These calculated values have been blurred a little, so none is exact

compound  space group  system  method  remark  result
fluorite CaF2  -  Na at a Ca site next to a V_Ca vacancy  approximate HSE06  the host may rearrange around Na_Ca–v_Ca(0); the host may rearrange around Na_Ca–v_Ca(-1)  transition level above valence band (0/-1) 2.08 eV
ZrSiO4  I41/amd  F_O-F_O complex  approximate HSE06  the host may rearrange around F_O–F_O(-1)  thermodynamic -1/-2 level above the valence band 5.9 eV
HfZrO4  Pc  single Al atom replacing Zr and a single La atom replacing Hf on neighbouring sites, an ordered alloy  approximate HSE06  the host may rearrange around Al_Zr–La_Hf(+2); the host may rearrange around Al_Zr–La_Hf(+1)  transition level above valence band (+2/+1) 0.1 eV
InGaZnO4  P2/m  Li_Zn-F_i complex, an ordered alloy  approximate HSE06  Li_Zn–F_i(0) can rearrange into a lower defect; Li_Zn–F_i can rearrange into a lower defect  thermodynamic charge transition level (0/-1) from the valence band 1.18 eV
monoclinic HfO2  -  nearest-neighbor pair of a H_i interstitial and a N atom occupying an O site  approximate HSE06  -  position of the 0/-2 level above the VBM 4.71 eV
alpha-Al2O3  R-3c  Ge on the Al site beside C at an O site  approximate HSE06  C_O–Ge_Al(+5) may not be converged; C_O–Ge_Al(+4) may not be converged; the host may rearrange around C_O–Ge_Al(+4)  (+5/+4) level measured from the valence band maximum 1.19 eV
rutile TiO2  -  V_O-V_Ti pair  approximate HSE06  sensitive to the host's soft mode; the host may rearrange around v_O–v_Ti(+1)  (+1/-2) level measured from the valence band maximum 1.11 eV
4H-SiC  -  Si on the C sublattice in the first coordination shell of one Sc atom in place of a host Si atom  approximate HSE06  -  transition level above valence band (+1/0) 1.44 eV
hexagonal La2O3  -  Hf on the La site next to a Si atom occupying a La site  approximate HSE06  the host may rearrange around Hf_La–Si_La(+4)  energy of the +4/+2 transition above the valence band top 0.58 eV
zinc-blende SiGe  F-43m  vacancy of Ge next to a vacancy of Ge, an ordered alloy  approximate HSE06  v_Ge–v_Ge(0) can rearrange into a lower defect; v_Ge–v_Ge(-1) can rearrange into a lower defect  ε(0/-1) referenced to the valence band edge 0.64 eV
B4 ZnO  -  Cu on Zn's site next to Na on Zn's site  approximate HSE06  -  0/-1 level, VBM-referenced 0.63 eV
rhombohedral LaAlO3  -  N_O-V_La pair  approximate HSE06  -  (+2/+1) level measured from the valence band maximum 1.81 eV
wurtzite GaN  -  C occupying one N site paired with a single Mn atom replacing Ga at nearest-neighbour distance  approximate HSE06  -  location of ε(+1/0) above the valence band edge 0.61 eV
HfSiO4  I41/amd  complex of a Ti_Hf substitution and a vacancy on the O site  approximate HSE06  -  0/-1 ionization level above the VBM 3.5 eV
alpha-quartz SiO2  P3221  nearest-neighbor pair of C on the O site and As replacing a Si atom  approximate HSE06  As_Si–C_O can rearrange into a lower defect  transition level above valence band (0/-1) 5.24 eV